Formula  Theory  Remark  Conduction band offset Ec(second layer) − Ec(first layer) [eV]
Ca0.5Pb0.5Zr0.75Sn0.25O3–KTaO3 heterointerface, strained to SrGeO3 (001)  an ML model of a dielectric-dependent hybrid with spin–orbit coupling  this method failed a lab check  -1.8
SrHfO3/PbZr0.5Hf0.5O3 on YScO3(001)  an ML model of a dielectric-dependent hybrid with spin–orbit coupling  this method failed a lab check  -2.0
SrSnO3/Sr0.5Ca0.5HfO3 on SrHf0.5Ti0.5O3(001)  an ML model of a dielectric-dependent hybrid with spin–orbit coupling  this method failed a lab check  2.3
β-Al0.25In0.5Ga1.25O3/β-Al1.25Ga0.75O3 on β-Al0.25Ga1.75O3(010)  an ML model of a dielectric-dependent hybrid with spin–orbit coupling  this method failed a lab check  1.7
β-(Al0.75Ga0.25)2O3–β-Al0.75In0.5Ga0.75O3 heterointerface, strained to β-Al0.5Ga1.5O3 (−201)  an ML model of a dielectric-dependent hybrid with spin–orbit coupling  this method failed a lab check  -1.1
KTaO3–PbSnO3 heterointerface, strained to Ba0.5Pb0.5HfO3 (001)  an ML model of a dielectric-dependent hybrid with spin–orbit coupling  this method failed a lab check  -0.2
LaScO3–PbSnO3 heterointerface, strained to SrZrO3 (001)  an ML model of a dielectric-dependent hybrid with spin–orbit coupling  this method failed a lab check  -2.6
CaZrO3–La0.5Bi0.5In0.5Y0.5O3 heterointerface, strained to LaAl0.5Ga0.5O3 (001)  an ML model of a dielectric-dependent hybrid with spin–orbit coupling  this method failed a lab check  -0.8
β-(Al0.75In0.25)2O3–β-(Al0.625Ga0.375)2O3 heterointerface, strained to β-Ga2O3 (−201)  an ML model of a dielectric-dependent hybrid with spin–orbit coupling  this method failed a lab check  0.0
BaSn0.25Ti0.75O3/BiSc0.25Lu0.75O3 on KTaO3(001)  an ML model of a dielectric-dependent hybrid with spin–orbit coupling  this method failed a lab check  1.3
β-(Al0.375Ga0.625)2O3–β-AlGaO3 heterointerface, strained to β-Al0.5In0.25Ga1.25O3 (010)  an ML model of a dielectric-dependent hybrid with spin–orbit coupling  this method failed a lab check  0.3
NaSbO3–SrHfO3 heterointerface, strained to LaScO3 (001)  an ML model of a dielectric-dependent hybrid with spin–orbit coupling  this method failed a lab check  3.7
SrHf0.25Ge0.75O3–NaSbO3 heterointerface, strained to SrTiO3 (001)  an ML model of a dielectric-dependent hybrid with spin–orbit coupling  this method failed a lab check  -2.1
BaHf0.75Ti0.25O3–SrHfO3 heterointerface, strained to BaSn0.25Ti0.75O3 (001)  an ML model of a dielectric-dependent hybrid with spin–orbit coupling  this method failed a lab check  1.6
KTaO3–AgNbO3 heterointerface, strained to Ba0.5Pb0.5TiO3 (001)  an ML model of a dielectric-dependent hybrid with spin–orbit coupling  this method failed a lab check  -0.6
β-Al0.75In0.25GaO3–β-(Al0.75Ga0.25)2O3 heterointerface, strained to β-Ga2O3 (010)  an ML model of a dielectric-dependent hybrid with spin–orbit coupling  this method failed a lab check  1.0